Formula & Space group & System & Theory & Remark & Result \\
\hline
Bi (0001) in contact with TaN-terminated Ta$_2$N (11$\bar{2}$1) & - & - & ML-r²SCAN+rVV10 & this method failed a lab check & interfacial cleavage energy 1.5 J/m2 \\
Si$_{24}$Ta$_{11}$W & C2 & - & ML-GGA-PBEsol & - & formation enthalpy -0.5 eV per atom \\
PtRuScSi & Cm & - & ML-r²SCAN & - & estimated band-gap energy 0.0 eV \\
Ba$_2$S$_4$Si & P2$_1$/c & - & ML-HSE06 & - & estimated band-gap energy 4.0 eV \\
Al$_5$MgNi$_6$ & Cmmm & paired Al-on-Mg and Mg-on-Al antisites, charge: 0 & ML-r²SCAN & - & antisite pair formation energy (nearby sites) 0.0 eV \\
GeTa$_2$Te$_5$ & Cmcm & - & ML-r²SCAN+rVV10 & - & Drude plasma frequency 1.5 eV \\
As$_2$CuLiSr$_2$ & P$\bar{6}$m2 & (11$\bar{2}$0) surface & ML-r²SCAN & - & surface energy 0.9 J/m2 \\
Ti$_3$Rh$_5$/N-terminated diamond (110) interface & - & - & ML-r²SCAN with HSE06 band edges & this method failed a lab check & n-type barrier height 2.6 eV \\
amorphous Al0.5Ti0.5O1.5N0.17 on GaN & - & - & ML-r²SCAN with hybrid band edges & a learned potential made the glass; this method failed a lab check & conduction-band offset ΔE$_c$ (Al$_{0.5}$Ti$_{0.5}$O$_{1.5}$N$_{0.17}$ relative to GaN) 1.0 eV \\
rhombohedral BaGeF$_6$ (11$\bar{2}$0)/monoclinic ZnV$_2$O$_6$ (001) interface & - & - & ML-r²SCAN+rVV10 with HSE06 band edges & - & valence-band edge of BaGeF$_6$ above that of ZnV$_2$O$_6$ -3.1 eV \\
ZrGa/ZnO (000$\bar{1}$) interface & - & - & ML-r²SCAN & - & interfacial energy -3.5 J/m2 \\
Ca$_2$LiN$_6$NaTh$_3$ & P$\bar{6}$m2 & - & ML-r²SCAN+rVV10 & - & formation enthalpy -1.4 eV per atom \\
a-In$_{23.5}$Sn$_{10.8}$Ge$_3$O$_{62.8}$ & - & - & ML-r²SCAN & a learned potential made the glass & static dielectric constant ε$_0$ 15 \\
orthorhombic CaSO$_4$ (001) deposited on cubic SrS (100) & - & - & ML-r²SCAN+rVV10 & this method failed a lab check & work of separation (WoS) 0.4 J/m2 \\
Pd$_4$ZnZr$_2$ & P2$_1$/m & - & ML-r²SCAN & - & formation enthalpy -0.7 eV per atom \\
amorphous Sb94Sc6 oxide & - & - & ML-r²SCAN & a learned potential made the glass & formation energy -1.8 eV per atom \\
CuO$_6$Ra$_5$ & R3c & - & ML-r²SCAN & - & static dielectric constant 26 \\
V4MoRh3 & Pmmm & - & ML-r²SCAN & - & Drude plasma frequency 4.0 eV \\
CaAgSF & P-1 & - & ML-r²SCAN & - & hole effective mass m$_h$* 1.3 m_0 \\
In$_2$La$_4$O$_9$ & P2$_1$/c & - & ML-HSE06 & - & estimated band-gap energy 4.1 eV \\
Th3P4-type La$_3$Se$_4$ & - & (110) surface & ML-r²SCAN & - & vacuum work function 2.9 eV \\
RbBi2Br7 & P-1 & (101) surface, from the bulk band edges & ML-HSE06 & - & VBM depth below vacuum 7.3 eV \\
monolayer ZrNCl on ZrSiS & - & - & ML-r²SCAN+rVV10 with HSE06 band edges & this method failed a lab check & n-type barrier height 0.3 eV \\
CuGeHo$_3$S$_7$ & P6$_3$ & - & ML-r²SCAN & - & conduction-band effective mass 0.7 m_0 \\
amorphous Al75Ti25 oxynitride with 39% N & - & - & ML-r²SCAN & a learned potential made the glass & static dielectric constant ε$_0$ 14 \\
AgLa$_3$S$_7$Si & P6$_3$ & - & ML-r²SCAN & - & conduction-band effective mass 1.1 m_0 \\
AgCl$_4$Ga & P2$_1$/c & - & ML-r²SCAN+rVV10 & - & bulk modulus B 14 GPa \\
amorphous silicon-arsenic-tellurium-sulfur (39 at.% Si, 30 at.% As, 6 at.% Te and 25 at.% S) & - & - & ML-r²SCAN+rVV10 & a learned potential made the glass & Young's modulus E 36 GPa \\
Lu$_{16}$O$_{23}$ & P1 & lutetium vacancy (VLu) & ML-r²SCAN & further charges may be stable & (0/-) thermodynamic transition level above the valence band edge 0.6 eV \\
AsNb$_8$O$_{32}$Y$_7$ & I$\bar{4}$ & - & ML-r²SCAN & - & estimated band-gap energy 3.1 eV \\
Ho$_2$LaPrSb$_2$Se$_2$ & I4/mmm & - & ML-GGA-PBEsol & 4f levels left out & estimated band-gap energy 0.0 eV \\
a-Sr$_{21.8}$La$_{14.8}$Zn$_{9.7}$O$_{53.7}$ & - & - & ML-r²SCAN+rVV10 & a learned potential made the glass & Young's modulus E 62 GPa \\